Estimated by a model fitted to DFT

Formula; Space group; System; Theory; Result
4H-SiC; -; substitutional manganese impurity at the carbon site complexed with oxygen at an interstitial site; ML-estimated HSE; pairing energy (Fermi energy at the valence band edge, isolated defects minus complex) 0.75 eV
monoclinic ZrO2; P21/c; S on O's site next to interstitial Li; surrogate HSE; pairing energy ((S_O-Liᵢ)••• from S_O•• + Liᵢ•, isolated defects minus complex) -0.12 eV